Estimates for ideal, clean interfaces

Within ML-r2SCAN+rVV10, a film of FeCo(110) [Pm-3m] on Ca(111) [Fm-3m] is found to have a work of separation of 2.62 J/m^2. a film of Sr3SnO(100) [Pm-3m] on ScAl3(100) [Pm-3m] was studied in ML-r2SCAN+rVV10, where its work of separation equals 1.4 J/m^2. Within ML-r2SCAN+rVV10, a film of V2C(010) [Pbcn] on V2AlC(0001) [P6_3/mmc] is found to have a work of separation of 5.18 J/m^2. Within ML-r2SCAN+rVV10, a film of Ti(10-10) [P6_3/mmc] on TiB(001) [Pnma] is found to have a work of separation of 5.58 J/m^2. a film of KNO3(11-20) [R3m] on Ba2SnO4(001) [I4/mmm] was studied in ML-r2SCAN+rVV10, where its work of separation equals 0.38 J/m^2. Within ML-r2SCAN+rVV10, a CuZn(110)/MgTiO3(10−14) stack (remark: this method failed a lab check: a work of adhesion's change between two substrates) is found to have a work of separation of 0.89 J/m^2. Within ML-r2SCAN+rVV10, a film of CsAu(110) [Pm-3m] on Lu2WO6(001) [P2/c] is found to have a work of separation of 0.87 J/m^2. a film of LaTe(100) [Fm-3m] on Yb(100) [Fm-3m] was studied in ML-r2SCAN+rVV10, where its work of separation equals 1.1 J/m^2. a Ce(001)/TiSi-ended Ti5Si3(10−11) stack was studied in ML-r2SCAN+rVV10 (remark: this method has passed no lab check, and failed one on pairs that react), where its work of separation equals 2.91 J/m^2. a film of Tc(10-10) [P6_3/mmc] on PtSi(100) [Pnma] was studied in ML-r2SCAN+rVV10, where its work of separation equals 3.84 J/m^2. Within ML-r2SCAN+rVV10, an Ag(001)/PbWO4(101) stack (remark: this method failed a lab check: a work of adhesion's change between two substrates) is found to have a work of separation of 0.6 J/m^2. Within ML-r2SCAN+rVV10, a film of Pt3Ge2(001) [Pnma] on TiB(101) [Pnma] is found to have a work of separation of 4.18 J/m^2. a film of TaSe3(001) [P2_1/m] on In2Se3(10-10) [P6_1] was studied in ML-r2SCAN+rVV10 (remark: this method failed a lab check: work of separation), where its work of separation equals 0.3 J/m^2. a film of FeRh(110) [Pm-3m] on B6P(10-11) [R-3m] was studied in ML-r2SCAN+rVV10 (remark: this method failed a lab check: work of separation), where its work of separation equals 4.38 J/m^2. Within ML-r2SCAN+rVV10, a film of SrZnO2(001) [Pnma] on SnO2(101) [P4_2/mnm] is found to have a work of separation of 2.28 J/m^2. F-43m GaSb(110) on I-42m Cu2CdSnTe4(001) was studied in ML-r2SCAN+rVV10, where its work of separation equals 0.36 J/m^2.